Predictions of a model fitted to DFT for known or invented materials (not first-principles results)

Compound; Space group; Case; Method; Remark; Result
ScSe on 4H-SiC(0001); -; -; ML-r²SCAN with HSE06 band edges; this method failed a lab check; n-type Schottky barrier height 1.30 eV
Ir2TiCa; I-42m; -; ML-r²SCAN; -; plasma energy 3.01 eV
Sr3Ru electrode on ZrO2, interfacial oxygen 7 nm⁻²; -; -; ML-r²SCAN; "a learned potential made the glass; this method failed a lab check"; EWF 3.52 eV
Fe4La2RaP6O25; C2/c; -; ML-r²SCAN+U; without LO-TO splitting; maximum zone-center phonon frequency (no LO-TO splitting) 1169 cm⁻¹
Ni8Co3Zn6Mn3; Pm; -; ML-GGA-PBEsol; -; estimated band gap 0.00 eV
Ni2Rh2Ca3Ge2Si2; P3m1; -; ML-r²SCAN; -; E_form -0.70 eV/atom
amorphous Ge43Se41W16 oxide; -; -; ML-r²SCAN+rVV10; a learned potential made the glass; density (d) 4.41 g cm⁻³
a-HfO2–Al2O3–Ta2O5–Y2O3 (65.8 mol% HfO2, 18.1 mol% Al2O3, 12.8 mol% Ta2O5, 3.4 mol% Y2O3); -; -; ML-r²SCAN; a learned potential made the glass; static k value 16.5
Ga3Zn6AlTi4La6; Cmcm; (001) facet; ML-r²SCAN; -; specific surface energy 1.17 J/m²
a-Mg0.44Si0.26Ta0.19Ti0.11O0.99N0.44; -; -; ML-HSE; a learned potential made the glass; estimated band gap including tail states 3.55 eV
Sc2RaF8; C2/m; -; ML-r²SCAN; -; average electron effective mass 6.3 mₑ
B28H28CuSb2O8; P-1; -; ML-r²SCAN+rVV10; -; estimated band gap 1.20 eV
K0.5Ag0.5NbO3/SrSnO3 on SrTiO3(001); -; -; an ML model of a dielectric-dependent hybrid + spin-orbit coupling; this method failed a lab check; E_c(second layer) - E_c(first layer) 0.99 eV
Ti impurity in Cu at T = 750 K; -; -; ML-r²SCAN; -; ΔG_seg at grain boundaries -0.43 eV
WSrO4; I4_1/a; O self-interstitial; ML-HSE; further charges may be stable; (+1/0) thermodynamic transition level above the valence band edge 1.01 eV
Ca2HfO4; Pbam; O migration by the vacancy mechanism, charge: -2, path: the easiest; ML-HSE06 on a learned potential's paths; -; migration energy barrier 0.82 eV
monolayer PtS2 on Ru(0001); -; -; ML-r²SCAN+rVV10; -; unrelaxed work of separation W_sep 2.04 J/m²
PdAcTeO6; P-31c; (10-12) facet, from the bulk band edges; ML-r²SCAN; -; ionisation energy 5.77 eV
Lu2C2O7; P4_32_12; -; ML-r²SCAN; -; ε_∞ 3.18
La2CoSi6Ni; P-6m2; -; ML-r²SCAN; -; elastic shear modulus 75 GPa
In0.375Ga0.625As/Hg0.5Mg0.5S0.625Te0.375 on In0.25Al0.75As(001); -; -; ML-HSE06 + spin-orbit coupling; this method failed a lab check; E_v(first layer) - E_v(second layer) 0.36 eV
MoBi29Se14S8; R-3m; -; ML-r²SCAN+rVV10; -; elastic shear modulus 19.3 GPa
TiNi2ZnAl4; I4/mmm; -; ML-r²SCAN; -; elastic shear modulus 84 GPa
TiB2 on In2AsP(001); -; -; ML-r²SCAN; -; areal energy density of the interface 1.99 J/m²
NbNaO3; R-3c; -; ML-r²SCANh; -; ε_∞ 4.92
LaLu3Sc2; P4/mmm; -; ML-r²SCAN; -; elastic shear modulus 29.0 GPa
Fr2SeF6; P-3m1; (01-12) facet, from the bulk band edges; ML-r²SCAN; -; ionisation energy 6.40 eV
NaSnO(PO4); C2/c; (130) surface, from the bulk band edges; ML-HSE; -; ionisation energy 8.47 eV
Y2Se3O9; P6_3/m; -; ML-r²SCANh; without LO-TO splitting; maximum zone-center phonon frequency (no LO-TO splitting) 934 cm⁻¹
amorphous Ti55Al20In14Ge11 oxide; -; -; ML-r²SCAN+rVV10; a learned potential made the glass; Young's modulus E 120 GPa
In0.0625Ga0.9375As/In0.5Ga0.5P on GaAs(110); -; -; ML-HSE06 + spin-orbit coupling; this method failed a lab check; E_v(first layer) - E_v(second layer) 0.50 eV
LuWB4; Pbam; -; ML-HSE; -; ε_∞ 26.4